About these data: all values are estimated by a machine-learned model of the named method and are neither calculated nor measured. Some random noise has been added.

The value we adopt for the ML-estimated r²SCAN+rVV10 interfacial work of separation (both surfaces relaxed, impurity retained by the one that binds it more strongly) of the Ir(111)/ZrO<sub>2</sub>(101) (tetragonal zirconia type) interface after the addition of 1.1e15 atoms/cm² of Si (remark: this method failed a lab check: a work of adhesion's change between two substrates) is about 1.57 J m-2.
[ML-estimated HSE] The binding energy for neutral defects (isolated defects minus complex) for the Hf-Zr pair (Hf<sub>i</sub>–Zr<sub>i</sub>) in rhombohedral AlLaO<sub>3</sub> (R-3c) is 1.2 eV.
With ML-estimated r²SCAN, the interface segregation energy (referenced to the dopant inside the semiconductor, negative if the best interface site attracts it) for Bi at a site normally held by Si at the boundary between Si(110) and a film of Nb<sub>3</sub>Rh (remark: an idealized interface) is -1.3 eV.
Question: For the Al(111)/rock salt-type LiF(001) interface after the addition of 8.1 atoms/nm² of C (remark: not checked against measurements), what is the impurity-modified work of separation in ML-estimated r²SCAN? Answer: about 0.5 J m-2.
Modelling Li on Ge's site next to Ru on Ge's site in rutile GeO2 (P42/mnm) with ML-estimated HSE, one finds that the association energy for neutral pair from neutral constituents (energy cost of separating the pair) is 2.36 eV.
ML-estimated HSE interstitial detachment energy (cost of moving the added interstitial far from the cluster, all species neutral) for the W_i defect trapped by a vacancy with four Sn on neighbouring lattice sites in silicon (Si): about 2.1 eV.
ML-estimated HSE puts the pair binding energy (positive = bound) for neutral pair from neutral constituents for a Ru–Cr defect pair (Ru_Zn–Cr_i) in ZnTe at 2.5 eV.
The ML-estimated r²SCAN+rVV10 work of separation for the Na(110)/rhombohedral perovskite-type LaAlO<sub>3</sub>(10-10) boundary decorated with F at 10.7 atoms per nm² (remark: this method failed a lab check: a work of adhesion's change between two substrates) is 1.0 J m-2.
The value we adopt for the ML-estimated HSE binding energy (positive if they attract) (between neutral defects) of the zinc–tungsten complex (Zn(i)–W(i)) in tetragonal SnO is 0.6 eV.
If ML-estimated r²SCAN+rVV10 is used for NiAl(110) deposited over 1.3e15 O atoms per square centimetre on W5Si3-type Mo<sub>5</sub>Si<sub>3</sub>(101) (remark: this method has passed no lab check, and failed one on pairs that react), the resulting work of separation after relaxation is about 1.7 J m-2.
Within ML-estimated HSE, the binding energy (positive if they attract) (between neutral defects) for W at a substitutional site next to vanadium at a substitutional site in diamond-cubic germanium (Fd-3m, no. 227) comes to 2.2 eV.
Note on the Na–Zr complex (Na_i–Zr_i) in alpha-gallium mononitride: binding energy (positive means attraction) for neutral pair from neutral constituents with ML-estimated HSE is 1.35 eV.
